At the ML-r2SCAN meta-GGA level, glassy Fe0.77Co0.07Na0.06B0.1 (remark: a learned potential made the glass) shows an energy of formation from the elements of 0.13 eV/atom.
According to ML-HSE06 hybrid DFT, rhombohedral Y3In3CeSe8 (space group R-3m) has a predicted bandgap of 0.52 eV.
According to ML-HSE06, on the structure from r2SCAN+U, trigonal Ba5Nb4O15 (space group P-3m1) has an electronic contribution to the dielectric constant of 4.39.
At the ML-r2SCAN meta-GGA level, orthorhombic PbAs2O4 (space group Cmcm) shows an electron effective mass m* of 0.63 m_0.